# Predictions of a model fitted to DFT for real and hypothetical materials (not first-principles results)

We ran ML-DFT (r2SCAN) on a-Ga₂₂.₃Ta₁₆.₁O₃₇.₆N₂₄ (remark: a learned potential made the glass) and found that its predicted band gap (tail states included) is 2.6 eV. When a-Mg₂₅.₃Sr₁₇.₃Ta₄.₂O₅₃.₂ is calculated with ML-hybrid DFT (HSE06) (remark: a learned potential made the glass), the predicted band gap (tail states included) is 4.4 eV.